Machine-learning estimates, not calculations

Q: What does ML-predicted r2SCAN+rVV10 give for FeNi (001) on top of Cs₂PbCl₆ (100) (remark: this method failed a lab check: work of separation)?
A: The work of separation is 0.49 J/m².

Q: What does ML-predicted r2SCAN+rVV10 give for Pt (110) on top of ZrTe (112̄0)?
A: The work of separation is 3.88 J/m².

Task: estimate the ML-predicted r2SCAN+rVV10 result for RuB₂ (110) on top of TaNi₃ (010).
Answer: work of separation 4.52 J/m²

Task: estimate the ML-predicted r2SCAN+rVV10 result for AlB₂ (0001) on top of LaInO₃ (110) (remark: this method failed a lab check: work of separation).
Answer: work of separation 1.53 J/m²

Task: estimate the ML-predicted r2SCAN+rVV10 result for Pm-3m FeNi3(111) on Im-3m Li(110).
Answer: work of separation 2.27 J/m²

Q: What does ML-predicted r2SCAN+rVV10 give for YRh₂ (100) on top of V₃Si (100)?
A: The work of separation is 4.51 J/m².

Q: What does ML-predicted r2SCAN+rVV10 give for Zr (0001) on top of YMg (100)?
A: The work of separation is 2.49 J/m².

Task: estimate the ML-predicted r2SCAN+rVV10 result for Fm-3m Co2FeAl(100) on Fm-3m Co2MnSi(110).
Answer: work of separation 4.61 J/m²

Task: estimate the ML-predicted r2SCAN+rVV10 result for IrSi (011) on top of RbSmS₂ (0001) (remark: this method failed a lab check: work of separation).
Answer: work of separation 0.35 J/m²

Task: estimate the ML-predicted r2SCAN+rVV10 result for ZnWO₄ (010) on top of AlSb (110).
Answer: work of separation 0.31 J/m²

Q: What does ML-predicted r2SCAN+rVV10 give for trigonal GeO₂ (101̄0) on top of RbLuO₂ (0001)?
A: The work of separation is 0.99 J/m².

Q: What does ML-predicted r2SCAN+rVV10 give for WSi₂ (001) on top of KTbS₂ (101̄1) (remark: this method failed a lab check: work of separation)?
A: The work of separation is 0.83 J/m².